Surrogate-model predictions (not first-principles results).

compound, symmetry, system, theory, remark, result
stack with a mixed oxide of uranium (75%) and lead (25%) between amorphous SiO2 and amorphous HfO2, -, -, ML-r²SCAN, a learned potential made the glass; this method failed a lab check; the HfO2 is largely crystalline, threshold shift -0.341 V
K24Ir8O33, Amm2, -, ML-B3LYP, -, electronic permittivity 3.39
"CdSTe (25% Te)/InGaAs (50% In), strained to InP (001)", -, -, ML-HSE06+SOC, this method failed a lab check, electron barrier from the first layer into the second -0.09 eV
non-crystalline 47.1Ga2O3·29.4SnO2·23.5MgO, -, -, ML-r2SCAN+rVV10, a learned potential made the glass, density 5.35 g/cm³
K2WBr4I2, C2/m, -, ML-r2SCAN+U+rVV10, -, hole mass 2.16 m_e
non-crystalline 55Al2O3·29.5CaO·15.5ZrO2, -, -, ML-r²SCAN, a learned potential made the glass, static dielectric constant 10.5
amorphous Ta58Al42 oxynitride with 54% N, -, -, ML-r²SCAN, a learned potential made the glass, static dielectric constant 18.7
ZnNi2GeTe4, "I-4, no. 82", "diffusion of interstitial Ni, path: the easiest", ML-r2SCAN+rVV10 on a learned potential's paths, -, migration barrier 0.53 eV